Approximate values from a learned model for materials that may not exist (not simulated directly).

ML-r2SCAN+rVV10 run on C24H26Ti [P-1] finished: gap slope with pressure = -54 meV/GPa
ML-r²SCAN run on Ba8AuN2 [Pc] finished: colour CIELAB (L*) = 63.8
ML-r2SCAN shifted to the HSE06 gap run on Rb3NbH8 [Cm] finished: predicted onset above band gap = 0.194 eV
ML-r²SCAN run on Li2Sr3 [No. 136] finished: resistivity times mean free path = 29.9 ×10⁻¹⁶ Ω m²